Ca2HfZrF12 in P63/mmc was studied in ML-r2SCAN+rVV10, where its formation energy equals -3.92 eV/atom.
V2Nb4O7(SeO3)4 in P-1 was studied in ML-r²SCAN, where its bulk modulus equals 64 GPa.